ML-r2SCAN gives sodium thorium nitride (NaTh2N3) (space group P63/mmc, #194) (temperature: 300) an average LTC at 300 K excluding isotope scattering, from r2SCAN Boltzmann transport calculations of 7 W m-1 K-1.
ML-r2SCAN gives cadmium ruthenium vanadium oxide (CdRuVO6) (space group P3, #143) (T = 300 K) a κL (isotopically pure) of 5 W m-1 K-1.
ML-r2SCAN gives cesium zinc nitride (Cs2ZnN2) (space group P21/c, #14) (T = 300 K) a κL (isotopically pure) of 0.9 W m-1 K-1.
ML-r2SCAN gives BeAl2SiO6 (space group P42/nmc, #137) (T = 300 K) a κL (isotopically pure) of 36 W m-1 K-1.
ML-r2SCAN predicts that Cu2MgSnSeS3 (space group Cm) has an average LTC at 300 K excluding isotope scattering, from r2SCAN Boltzmann transport calculations of 6 W m-1 K-1.
ML-r2SCAN+U predicts that CaInTlFeO6 (space group Pc, #7) (T = 300 K) has a κL (isotopically pure) of 2.3 W m-1 K-1.
ML-r2SCAN gives Ba5(TaO4)3Cl (space group P321, #150) (T = 300 K) a κL (isotopically pure) of 1.2 W m-1 K-1.
ML-r2SCAN gives potassium lithium aluminum arsenide (K2LiAlAs2) (space group Ibam, #72) an average LTC at 300 K excluding isotope scattering, from r2SCAN Boltzmann transport calculations of 3 W m-1 K-1.